Estimates, from a fitted model

Columns: ML-estimated band gap [eV]; ML-estimated Debye temperature [K]; ML-estimated highest phonon frequency [cm⁻¹]; ML-estimated modulus of elasticity [GPa]; ML-estimated bulk modulus [GPa]
FeCu₂(CN)₆ is 3.09 287 2218 34.5 37
EuY₂ClO₄ is 2.85 354 628 120 100
orthorhombic Pr₂.₈₈La₀.₁₂IrO₇ [Cmcm] is 0.42 377 690 160 140
KGd₂CoO₄ is 2.52 342 631 126 100
Rb₀.₉Cs₃.₁HgSe₄HO₀.₅ is 1.77 118 980 18.0 15
Ba₉Ag₄Si₅S₉ is 1.51 240 446 62 45
Ag₂Zr₀.₉₅Hf₀.₀₅F₂Se₂O₆ is 3.14 257 835 55 46
NiZnGe₂As₄ is 0.73 299 281 90 78
Al0.95Ga0.05As0.9Sb0.1 is 1.91 373 389 99 73
Sr₀.₁Eu₀.₉S is 1.77 267 222 85 59
Li₂Pb₃C₃O₉F₂ is 4.42 295 1523 66 59
CsBeI3 is 4.75 105 428 13.6 11
Ta₀.₃₁Nb₀.₆₉AgO₃ is 2.76 371 817 167 150
S0.9Te0.1 [P3121] is 2.34 183 456 21.4 12
NbS₀.₈Se₀.₂Cl₃ is 1.69 188 510 25.4 18
AgHg4Ga5Te12 is 0.91 163 228 42.5 34